# Approximate values from a learned model for real and hypothetical materials (not first-principles results)

When amorphous Ge41As20Si7Se32 is calculated with ML-r2SCAN+D3 (remark: a learned potential made the glass), the ΔE_form is -0.05 eV atom⁻¹.
We ran ML-r2SCAN+D3 on amorphous Sb20Sc16S64 (remark: a learned potential made the glass) and found that its ΔE_form is -0.63 eV atom⁻¹.
When amorphous Sb79Al21 oxide is calculated with ML-r2SCAN (remark: a learned potential made the glass), the ΔE_form is -2.02 eV atom⁻¹.
We ran ML-r2SCAN on glassy aluminum silicon lanthanum oxynitride (Si/(Al+Si+La) = 0.35, La/(Al+Si+La) = 0.23, N/(N+O) = 0.11) (remark: a learned potential made the glass) and found that its ΔE_form is -2.99 eV atom⁻¹.
When amorphous Y36Mg27Si21Sc16 oxide is calculated with ML-r2SCAN (remark: a learned potential made the glass), the ΔE_form is -3.36 eV atom⁻¹.
When glassy Ge0.06As0.15Sb0.06Se0.73 is calculated with ML-r2SCAN+D3 (remark: a learned potential made the glass), the ΔE_form is -0.04 eV atom⁻¹.
When glassy Si0.6Ta0.3Ti0.1O2.15 is calculated with ML-r2SCAN (remark: a learned potential made the glass), the ΔE_form is -2.94 eV atom⁻¹.
We ran ML-r2SCAN+D3 on glassy Si0.2Sb0.21Se0.35S0.24 (remark: a learned potential made the glass) and found that its ΔE_form is -0.36 eV atom⁻¹.
When glassy Si0.46Ta0.27Al0.22Ti0.05O2.025 is calculated with ML-r2SCAN (remark: a learned potential made the glass), the ΔE_form is -2.96 eV atom⁻¹.
We ran ML-r2SCAN+D3 on glassy Ga0.03Si0.07As0.64Se0.26 (remark: a learned potential made the glass) and found that its ΔE_form is -0.02 eV atom⁻¹.
When glassy Si0.59La0.25Al0.16O1.795 is calculated with ML-r2SCAN (remark: a learned potential made the glass), the ΔE_form is -3.17 eV atom⁻¹.
We ran ML-r2SCAN+D3 on glassy As0.34Se0.28S0.38 (remark: a learned potential made the glass) and found that its ΔE_form is -0.02 eV atom⁻¹.